ML estimates for possibly hypothetical materials.

We ran ML-HSE06 hybrid DFT on CoVO2 in P4/m and found that its predicted band gap is 1.7 eV.
When an InAs/AlGaAs (75% Al) heterostructure, strained to In0.75Al0.25As (001) is calculated with ML-HSE06 with spin–orbit coupling (remark: this method failed a lab check), the electron barrier from the first layer into the second is 0.9 eV.
We ran ML-r2SCAN+rVV10 with HSE06 band edges on lithium incorporated on the zinc sublattice in mercury zinc selenide (HgZn3Se4) in Pmn2_1, #31 (at the allowed chemical potentials that minimize its formation energy) (remark: further charges may be stable) and found that its formation energy with Fermi level in mid gap is 0.1 eV.
When YB12(111) covered by LaPt2(110) is calculated with ML-r2SCAN+rVV10 (remark: this method failed a lab check), the work of separation is 4.0 J/m².
When the (0001) surface of Sn3LaK5Te2Se5 in R3m, #160 (from the bulk band edges) is calculated with ML-r2SCAN+rVV10, the ionization potential is 2.5 eV.
When hafnium iron carbide (HfFeC) in P-62m, #189 is calculated with ML-r2SCAN meta-GGA, the resistivity at 300 K is 45 μΩ cm.
We ran ML-r2SCAN meta-GGA on In2AsP(001) contacted by NbRh3 and found that its interface energy is 0.4 J/m².
We ran ML-r2SCAN+rVV10 with HSE06 band edges on Si(111) on a CrI3(0001) substrate, lattice match 2 and found that its valence offset (film less substrate) is 0.5 eV.
We ran ML-HSE06 with spin–orbit coupling on In0.375Al0.625As0.625P0.375/AlAs on Si0.59Ge0.41(001) (remark: this method failed a lab check) and found that its hole barrier from the first layer into the second is 0.2 eV.
When Mg on La's site in LaV3O9 in P21/m is calculated with ML-r2SCAN with HSE06 band edges (remark: further charges may be stable), the transition level above valence band (0/-1) is 1.2 eV.
We ran ML-HSE06 with spin–orbit coupling on an AlGaSb (50% Al)/InAlAs (56.25% In) heterostructure, strained to InP (110) (remark: this method failed a lab check) and found that its electron barrier from the first layer into the second is -0.3 eV.
We ran ML-r2SCAN+rVV10 on Cs2PbZn intermetallic in C2/c, #15 and found that its shear modulus is 5 GPa.